{"compound": "Ge3HfS8", "space_group": "C2/m", "system": "temperature: 300", "method": "ML-r2SCAN meta-GGA", "direction-averaged phonon thermal conductivity of the isotopically pure crystal at room temperature from the Boltzmann transport equation with r2SCAN [W m-1 K-1]": 6}
{"compound": "amorphous Fe0.54Ga0.23Zr0.08B0.15", "method": "ML-r2SCAN meta-GGA", "remark": "a learned potential made the glass", "density [g/cm3]": 7.3}
{"compound": "Ba2Ti3O9", "space_group": "P21", "method": "ML-HSE06 hybrid DFT", "ε∞": 4.0}
{"compound": "R3m BaTiO3(11-20) on P-421m BaTe3(001)", "method": "ML-r2SCAN+rVV10 with HSE06 band edges", "ΔEv (film relative to the substrate) [eV]": -1.7}
{"compound": "Ag4Te", "space_group": "P3", "method": "ML-r2SCAN meta-GGA", "remark": "without LO-TO splitting", "highest Γ-point phonon frequency [1/cm]": 147}
{"compound": "1L PbI2/Nb(110)", "method": "ML-r2SCAN+rVV10", "unrelaxed interfacial cleavage energy [J m⁻²]": 2.3}
{"compound": "1L MoTe2/ZrSiSe", "method": "ML-r2SCAN+rVV10", "unrelaxed interfacial cleavage energy [J m⁻²]": 0.3}
{"compound": "Zr(0001)/Li2SiO3(100) stack", "method": "ML-r2SCAN+rVV10 with HSE06 band edges", "Schottky barrier Φn [eV]": 1.9}
{"compound": "YK(CO3)2(001) surface", "space_group": "C2/c", "system": "from the bulk band edges", "method": "ML-HSE06 hybrid DFT", "ionisation energy [eV]": 7.9}
{"compound": "SrIrCl6", "space_group": "C2/c", "method": "ML-r2SCAN+rVV10", "predicted energy gap [eV]": 0.1}
{"compound": "amorphous Ta0.61B0.34Si0.05O2.135", "method": "ML-r2SCAN+rVV10", "remark": "a learned potential made the glass", "density [g/cm3]": 5.8}
{"compound": "Ba0.5Sr0.5HfO3/BaZr0.5Sn0.5O3 on BaTiO3(001)", "method": "an ML model of a dielectric-dependent hybrid + spin-orbit coupling", "remark": "this method failed a lab check", "ΔEc (second layer relative to the first layer) [eV]": 0.7}
{"compound": "Ba0.5Sr0.5Sn0.5Ge0.5O3/Sr0.5Ba0.5TiO3 heterojunction on Ba0.5Sr0.5TiO3(001)", "method": "an ML model of a dielectric-dependent hybrid + spin-orbit coupling", "remark": "this method failed a lab check", "ΔEv (first layer relative to the second layer) [eV]": -0.5}
{"compound": "a-SiSrTaOx (Si:Sr:Ta = 92:4:4)", "method": "ML-r2SCAN meta-GGA", "remark": "a learned potential made the glass", "predicted energy gap including band tails [eV]": 4.4}
{"compound": "amorphous Si70Y16Al14 oxynitride with 22% N", "method": "ML-HSE06 hybrid DFT", "remark": "a learned potential made the glass", "predicted energy gap including band tails [eV]": 4.8}
{"compound": "CoY3O6", "space_group": "C2", "method": "ML-r2SCANh", "remark": "without LO-TO splitting", "highest Γ-point phonon frequency [1/cm]": 637}